* Zr6Rh7Mn16 (Fm-3m), neutral Zr vacancy, Zr-rich: ML-r2SCAN meta-GGA formation energy 3.38 eV
* Ti4Sb2Pd9Au9 (I-4m2), V_Pd^×, Pd-rich: ML-r2SCAN meta-GGA formation energy 0.99 eV
* AgNiSb2Te2Se2 (C2), V_Te^×, Te-rich: ML-r2SCAN+rVV10 formation energy 1.20 eV
* Sr5Au2N2 (C2/m), V_N^×, N-rich: ML-r2SCAN meta-GGA formation energy 1.05 eV